Estimates for ideal, clean interfaces

According to ML-estimated r2SCAN+rVV10, the hexagonal NbN (10-11)/tetragonal AgGaTe2 (101) interface (remark: this method failed a lab check: work of separation) has a work of separation of 2.02 J/m². At the ML-estimated r2SCAN+rVV10 level, the cubic Ir (100)/orthorhombic LaFeO3 (100) interface (remark: this method failed a lab check: work of separation) shows a work of separation of 2.03 J/m². According to ML-estimated r2SCAN+rVV10, the tetragonal LaOF (001)/tetragonal HgCdTe2 (001) [zincblende (100)] interface has a work of separation of 0.31 J/m². According to ML-estimated r2SCAN+rVV10, the rhombohedral PtTe (0001)/hexagonal Sr3GaN3 (0001) interface (remark: this method failed a lab check: work of separation) has a work of separation of 0.68 J/m². According to ML-estimated r2SCAN+rVV10, P4/mmm MnGa(001) on Fm-3m ZrC(100) has a work of separation of 2.71 J/m². At the ML-estimated r2SCAN+rVV10 level, the hexagonal MgB2 (10-10)/tetragonal ZrO2 (101) interface (remark: this method failed a lab check: work of separation) shows a work of separation of 2.52 J/m². According to ML-estimated r2SCAN+rVV10, the orthorhombic PtGe (001)/tetragonal Cu2WS4 (001) interface (remark: this method failed a lab check: work of separation) has a work of separation of 0.47 J/m². According to ML-estimated r2SCAN+rVV10, the hexagonal TaSi2 (10-10)/cubic Mo3Al2C (110) interface has a work of separation of 4.42 J/m². At the ML-estimated r2SCAN+rVV10 level, the orthorhombic CaZrO3 (001)/rhombohedral CaCN2 (11-20) interface shows a work of separation of 1.35 J/m². According to ML-estimated r2SCAN+rVV10, the cubic V3Ge (100)/tetragonal TaP (001) interface has a work of separation of 5.46 J/m². At the ML-estimated r2SCAN+rVV10 level, the tetragonal TaAs (103)/cubic NbC (100) interface shows a work of separation of 1.15 J/m². According to ML-estimated r2SCAN+rVV10, the Ir (111)–olivine-type BeAl2O4 (101) interface (remark: this method failed a lab check: a work of adhesion's change between two substrates) has a work of separation of 1.27 J/m². According to ML-estimated r2SCAN+rVV10, P42/mnm SnO2(100) on Pmn21 Cu2HgSiSe4(110) has a work of separation of 0.3 J/m². At the ML-estimated r2SCAN+rVV10 level, the cubic Si (100)/cubic Cu3VSe4 (100) interface shows a work of separation of 1.06 J/m². At the ML-estimated r2SCAN+rVV10 level, the cubic VIr3 (110)/cubic ZnTe (110) interface (remark: this method failed a lab check: work of separation) shows a work of separation of 2.14 J/m². According to ML-estimated r2SCAN+rVV10, the hexagonal Dy (0001)/orthorhombic GdAlO3 (110) interface (remark: this method failed a lab check: work of separation) has a work of separation of 1.99 J/m². At the ML-estimated r2SCAN+rVV10 level, Pm-3m HfRu(100) on I4/mcm Ni2B(211) shows a work of separation of 5.08 J/m². At the ML-estimated r2SCAN+rVV10 level, the hexagonal WS2 (0001)/cubic Ar (111) interface shows a work of separation of 0.12 J/m². According to ML-estimated r2SCAN+rVV10, Pnma SrRuO3(010) on Fm-3m LaS(100) has a work of separation of 3.84 J/m². At the ML-estimated r2SCAN+rVV10 level, the tetragonal YSi2 (103)/hexagonal Ni3N (0001) interface shows a work of separation of 3.68 J/m². According to ML-estimated r2SCAN+rVV10, the trigonal SiTe2 (0001)/cubic PrHg (110) interface has a work of separation of 1.71 J/m². At the ML-estimated r2SCAN+rVV10 level, P63/mmc Li3As(10-10) on R-3m Bi2Te3(0001) shows a work of separation of 0.44 J/m². At the ML-estimated r2SCAN+rVV10 level, the tetragonal Nb5Si3 (100)/cubic Gd2Ti2O7 (100) interface (remark: this method failed a lab check: work of separation) shows a work of separation of 1.78 J/m². At the ML-estimated r2SCAN+rVV10 level, R-3m AgScO2(11-20) on R-3m NaScO2(10-11) shows a work of separation of 1.89 J/m². At the ML-estimated r2SCAN+rVV10 level, the W (110) [Im-3m]/cubic LuS (100) interface shows a work of separation of 2.33 J/m². According to ML-estimated r2SCAN+rVV10, the hexagonal V2AlC (0001)/cubic La (111) interface has a work of separation of 3.16 J/m². At the ML-estimated r2SCAN+rVV10 level, Pm-3m MgAu(100) on R-3m KErTe2(0001) (remark: this method failed a lab check: work of separation) shows a work of separation of 0.33 J/m². At the ML-estimated r2SCAN+rVV10 level, Fm-3m VN(100) on I4/mcm Ta2B(001) shows a work of separation of 4.07 J/m². According to ML-estimated r2SCAN+rVV10, the cubic SrPd2 (100)/tetragonal Cu2HgGeS4 (001) interface (remark: this method failed a lab check: work of separation) has a work of separation of 1.93 J/m². At the ML-estimated r2SCAN+rVV10 level, the cubic GaAs (100)/cubic RbAu (100) interface shows a work of separation of 1.69 J/m². According to ML-estimated r2SCAN+rVV10, the trigonal GeO2 (10-11)/orthorhombic Ta3I7 (001) interface has a work of separation of 0.22 J/m². At the ML-estimated r2SCAN+rVV10 level, the Ag (001)–α-MoB-type MoB (112) interface (remark: this method has passed no lab check, and failed one on pairs that react) shows a work of separation of 2.32 J/m².